Calculated results with some random noise added

At the approximate HSE06 level, O-vacancy-assisted migration of O-site S in θ-alumina (q = +2) shows a ΔEm ([0 1 0] direction) of 2.15 eV.
At the approximate HSE06 level, Lu on Hf's site next to interstitial Cu in monoclinic HfO2 in P21/c shows an ε(0/2-) − Ev of 5.1 eV.
At the approximate HSE06 level, an oxygen–zirconium divacancy in m-zirconia shows an Ec − ε(2-/3-) of -0.19 eV.
At the approximate HSE06 level, the complex formed by an Al substitutional on Zr and a W substitutional on Hf in HZO in Pc, #7 (long-range-ordered alloy) shows an ε(0/1-) − Ev of 3.22 eV.